Compound, Method, Specific interfacial energy [J/m²]
ZrC on c-BN(001), ML-r2SCAN, 3.83
"Si(111) with an YB2 overlayer, with interfacial Ge", ML-r2SCAN, 0.69
GaSb(100) with a RhO2 overlayer, ML-r2SCAN, -3.18
Ga2AsP(001) with an AuCu3 overlayer, ML-r2SCAN, 0.95
InAs(110) with a ScRh3 overlayer, ML-r2SCAN, 0.12
MnB on 3C-SiC(001), ML-r2SCAN, 3.08
AlP(001) with a ScAg overlayer, ML-r2SCAN, -0.40
BAs(001) with a TiNi2Ga overlayer, ML-r2SCAN, 0.88
IrGe on AlN(000-1), ML-r2SCAN, 2.04
AlGaN2(10-10) with a Sc5Si3 overlayer, ML-r2SCAN, -0.23
ZnTe(110) with a TaGe2 overlayer, ML-r2SCAN, 1.29
AlGaAs2(001) with a Lu overlayer, ML-r2SCAN, -2.65
GaN(0001) with an Yb3Si5 overlayer, ML-r2SCAN, 1.01
SiGe(110) with an OsB2 overlayer, ML-r2SCAN, 1.29
AlGaN2(000-1) with an IrTe2 overlayer, ML-r2SCAN, 2.01
6H-SiC(0001) with an Os overlayer, ML-r2SCAN, 2.00